- Mg2SnO2S2 [C2/c]: ML-r²SCAN+rVV10 and r²SCAN electron Frohlich coupling 1.47
- RaMg2Sn2O7 [No. 139]: ML-r²SCAN electron Frohlich coupling 1.64
- CaSc2S4 [No. 62]: ML-r²SCAN electron Frohlich coupling 1.47
- YSc2SbO8 [No. 65]: ML-r²SCAN electron Frohlich coupling 3.13
- Ba3SrCa2S3O3 [No. 12]: ML-r²SCAN+rVV10 and r²SCAN electron Frohlich coupling 2.64
- Sr6Y3Nb3Zn3BN15 [No. 31]: ML-r²SCAN electron Frohlich coupling 1.76
- AgGaTeSe [No. 24]: ML-r²SCAN electron Frohlich coupling 0.203
- Lu2Sn2O7 [Fd-3m]: ML-r²SCAN electron Frohlich coupling 1.85